formula	symmetry	case	theory	remark	result
C2/m Ni3Sn4(001) on C2/m Ga2O3(100)	-	-	ML-r²SCAN+rVV10 with HSE06 band edges	this method failed a lab check	Schottky barrier height for electrons 0.25 eV
bilayer of MnTiSe3	-	-	ML-r²SCAN+rVV10	this method failed a lab check	interfacial work of separation 0.336 J m⁻²
P41212 MgAs4(100) on P-1 Mg2V2O7(001)	-	-	ML-r²SCAN+rVV10	this method failed a lab check	separation work 0.50 J m⁻²
cubic MgO (100)/hexagonal Li3As (10-11) heterointerface	-	-	ML-r²SCAN+rVV10 with HSE06 band edges	-	valence band offset ΔE_v (positive if lower in Li3As) -3.22 eV
Mg3Al2N4	C2/c	hydrogen in an interstitial position	an ML model of the study of a defect (r²SCAN, against HSE06's band edges)	further charges may be stable	E_f(defect) at E_F = (E_V + E_C)/2 for the most favorable chemical potentials 1.10 eV
LaTaAsO	P4/nmm	-	ML-r²SCAN	-	free-carrier plasma frequency 3.19 eV
tetragonal CuAl2 (101) contact on rhombohedral Sb2Te3 (0001)	-	-	ML-r²SCAN+rVV10 with HSE06 band edges	this method failed a lab check	Schottky barrier height for electrons -0.24 eV
InCrO3	R-3	-	ML-r²SCAN	-	r2SCAN-calculated ε_inf 4.94
Ba2InGaN (100)	P-4	-	ML-r²SCAN+rVV10	-	surface formation energy 0.57 J m⁻²
H in Ru at 550 K	-	-	ML-r²SCAN	-	free energy change per solute atom on segregation from the bulk to grain boundaries -0.51 eV
amorphous Al58Ge42 oxide	-	-	ML-r²SCAN+rVV10	a learned potential made the glass	ΔE_form -2.52 eV/atom
a-Te–W–La–O (16.9 at.% Te, 9.8 at.% W, 4 at.% La and 69.3 at.% O)	-	-	ML-r²SCAN with HSE06's shift	a learned potential made the glass; this method failed a lab check	predicted E_g (Tauc) 3.75 eV
Zn2CoSnS4	I-42m	Zn migration by the vacancy mechanism, charge: 1, path: the easiest	ML-r²SCAN on a learned potential's paths	-	migration energy ΔE_m 1.18 eV
HfTi2Si3 (10-17)	R3	-	an ML model of the study of adsorption in HSE06 (starting from r²SCAN's structures)	-	ΔE_ads(CO) at the HSE06 level -1.61 eV
Tutton salt Cs2Co(SO4)2·6H2O	-	-	ML-r²SCAN+U+rVV10	-	predicted band-gap energy 4.01 eV
LiAg4O8 (010)	C2/m	-	ML-r²SCAN	-	surface formation energy 0.47 J m⁻²
Te in Cu at 850 K	-	-	ML-r²SCAN	-	free energy change per solute atom on segregation from the bulk to grain boundaries -0.92 eV
Al3Sc(111) on Na2O(110) (antifluorite structure)	-	-	ML-r²SCAN+rVV10	this method failed a lab check	ideal work of separation (W_sep) 1.34 J m⁻²
amorphous Ta51Sr30Hf19 oxide	-	-	ML-r²SCAN	a learned potential made the glass	DC dielectric constant 15.9
NiV2O6	C2/c	-	ML-r²SCAN+U and HSE06	-	high-frequency dielectric constant 4.03
Cu (111) bonded to CaF2 (111)	-	-	ML-r²SCAN+rVV10 with HSE06 band edges	-	Schottky barrier height for electrons 3.99 eV
Ti	P63/mmc	dilute Sb solute	ML-r²SCAN	-	enthalpy of solution from the pure element -1.33 eV
KLa2PaS4 (01-18)	R-3m	-	ML-r²SCAN	-	surface formation energy 0.55 J m⁻²
Si0.28125Ge0.625Sn0.09375/Si0.5Ge0.375Sn0.125 interface (substrate: GaAs(110))	-	-	ML-HSE06+SOC	this method failed a lab check	conduction band offset ΔE_c (positive if lower in Si0.28125Ge0.625Sn0.09375) -0.10 eV
K2ZrO2(O2)	Cmcm	-	ML-HSE	-	high-frequency dielectric constant 2.74
Cu(Rh) alloy at 700 K	-	-	ML-r²SCAN	-	free energy change per solute atom on segregation from the bulk to grain boundaries -0.13 eV
Y5PtGa4 (105)	P4/mmm	-	ML-r²SCAN	-	surface formation energy 1.14 J m⁻²
Tl3ZnMn2F9	P-3m1	(11-20) surface, from the bulk band edges	ML-HSE	-	E_vac − E_VBM 6.41 eV
hexagonal Zr2InN (0001) covered by cubic Na (100)	-	-	ML-r²SCAN+rVV10	this method failed a lab check	separation work 1.27 J m⁻²
P63mc AlN(0001)B on P63/mmc WSe2(0001)	-	-	ML-r²SCAN+rVV10 with HSE06 band edges	-	valence band offset ΔE_v (positive if lower in WSe2) -0.60 eV
Sr4CaTe4Se	R3m	-	ML-HSE06+D3	-	heat of formation -2.04 eV/atom
a-Ga–Ti–O (37.2 at.% Ga, 2.4 at.% Ti and 60.5 at.% O)	-	-	ML-r²SCAN with HSE06's shift	a learned potential made the glass; this method failed a lab check	predicted E_g (Tauc) 3.60 eV